amorphous Ti74Nb18Ta8 oxide by ML-r2SCAN+rVV10 (remark: a learned potential made the glass) -> Young's modulus E 111 GPa
amorphous Ge₃₄Sb₃₁Te₂₆Se₉ (at.%) by ML-r2SCAN+rVV10 (remark: a learned potential made the glass) -> Young's modulus E 31.4 GPa
amorphous B₆₁Si₃₉ by ML-DFT-r2SCAN (remark: a learned potential made the glass; the modulus is about 15% above a fully relaxed glass's) -> Young's modulus E 141 GPa
amorphous (Al₂O₃)₀.₄₃₈(HfO₂)₀.₄₆₂(Y₂O₃)₀.₁ by ML-r2SCAN+rVV10 (remark: a learned potential made the glass) -> Young's modulus E 145 GPa